* (201)-oriented Y<sub>3</sub>SeGe<sub>2</sub> surface in Cmcm, #63: ML-r2SCAN WF 3.3 eV
* interface of β-In<sub>0.5</sub>Al<sub>0.5</sub>GaO<sub>3</sub> with β-Ga<sub>0.75</sub>Al<sub>1.25</sub>O<sub>3</sub>, strained to β-Al<sub>0.75</sub>Ga<sub>1.25</sub>O<sub>3</sub> (001): an ML model of a dielectric-dependent hybrid + spin-orbit coupling (remark: this method failed a lab check) CBO (second layer − the first layer) 1.3 eV
* FePt3Ge4 in P-6m2, (0001) surface: ML-PBEsol γ<sub>surf</sub> 1.4 J/m²
* Na<sub>2</sub>Li<sub>4</sub>CeHfO<sub>7</sub> in C222<sub>1</sub>, #20: ML-r2SCAN compression modulus 86 GPa
* SrMg<sub>2</sub>(AsO<sub>4</sub>)<sub>2</sub> in R-3, #148: ML-r2SCAN high-frequency dielectric constant ε<sub>∞</sub> 3.0
* PtCu<sub>5</sub>Zn<sub>6</sub> in Cmmm, #65: ML-r2SCAN E<sub>f</sub> -0.2 eV per atom
* Sc<sub>3</sub>Ti<sub>3</sub>C<sub>2</sub>N in P4<sub>2</sub>/mnm, #136: ML-r2SCAN mean linear CTE at 300 K 7 ppm/°C
* CoPSe<sub>3</sub> in Pnma, #62, Co on the P site: ML-r²SCAN with HSE06 band edges (remark: further charges may be stable) acceptor level (−/0) above E<sub>v</sub> 0.6 eV
* C<sub>11</sub>H<sub>9</sub>NO<sub>4</sub> in P-1, #2: ML-r²SCAN+rVV10 CBM effective mass 7 m₀
* amorphous Ge11S43Sb26Te20: ML-r²SCAN+rVV10 (remark: a learned potential made the glass) volumetric mass density 4.4 g/cm3
* In0.5Ga0.5As/In0.25Al0.3125Ga0.4375As on AlAs0.5P0.5(001): ML-HSE06 + spin-orbit coupling (remark: this method failed a lab check) CBO (second layer − the first layer) 0.4 eV
* CoSi (100) on top of TaNi<sub>2</sub> (110): ML-r²SCAN+rVV10 (remark: this method failed a lab check) work of separation W<sub>sep</sub> 4.2 J/m²
* ZnMgF4 in P4/mmm: ML-r²SCAN, quasi-harmonic to first order r2SCAN-calculated average linear thermal expansivity at T = 300 K 13 ppm/°C
* β-Al0.5In0.25Ga1.25O3/β-AlIn0.25Ga0.75O3 on β-Al0.5Ga1.5O3(010): an ML model of a dielectric-dependent hybrid + spin-orbit coupling (remark: this method failed a lab check) VBO (first layer − the second layer) 0.2 eV
* Al (001)/Pb-terminated PbTiO<sub>3</sub> (100) interface: ML-r²SCAN+rVV10 with HSE06 band edges n-type Schottky barrier height 0.9 eV
* MgZn2O3 in Cc, Zn on O's site: ML-HSE06 (remark: further charges may be stable) acceptor level (−/0) above E<sub>v</sub> 3.5 eV
* Zr<sub>5</sub>Bi in Cmmm, #65: ML-r2SCAN compression modulus 96 GPa
* ScZrBi in I4/mmm, #139: ML-r²SCAN+rVV10 E<sub>f</sub> -0.6 eV per atom
* (110)-oriented CaIn<sub>2</sub>C<sub>3</sub>N<sub>6</sub> surface in P2<sub>1</sub>2<sub>1</sub>2<sub>1</sub>, #19: ML-r2SCAN γ<sub>surf</sub> 0.4 J/m²
* ZnIn<sub>2</sub>GeN<sub>4</sub> in I-4, #82: ML-r²SCAN, averaged at 300 K, over all directions average effective mass of holes 1.0 m₀
* Hf<sub>5</sub>Ge<sub>4</sub> in P6<sub>3</sub>/mcm, #193: ML-r²SCAN+rVV10 compression modulus 145 GPa
* Pd(001) on Ta2Si(112) (CuAl2 structure): ML-r²SCAN+rVV10 (remark: this method failed a lab check) work of separation W<sub>sep</sub> 5.0 J/m²
* Y on an Al<sub>2</sub>O<sub>3</sub> substrate, with 2 interfacial O atoms per nm²: ML-r2SCAN (remark: a learned potential made the glass; this method failed a lab check) effective work function (EWF) 3.4 eV
* SrZn<sub>7</sub>Ga<sub>2</sub>Se<sub>11</sub> in F-43m, #216, Se on the Zn site: ML-r²SCAN with HSE06 band edges (remark: further charges may be stable) acceptor level (−/0) above E<sub>v</sub> 1.5 eV